Surrogate-model predictions for possibly hypothetical materials

| crystal | space group | method | remark | result |
|---|---|---|---|---|
| PtRe gate on Al2O3 | - | ML-r2SCAN | a learned potential made the glass | unrelaxed work of adhesion 1.52 J/m2 |
| Sb(0001) on Ta2O5(110) (B-type pentoxide structure) | - | ML-r2SCAN+rVV10 | this method failed a lab check | interface separation energy 0.41 J/m2 |
| PuZrO4 | P-4m2 | ML-r2SCAN | - | low-frequency dielectric constant 40.0 |
| Sr3CoIrO6 | R-3c | ML-HSE06 | - | high-frequency relative permittivity 4.72 |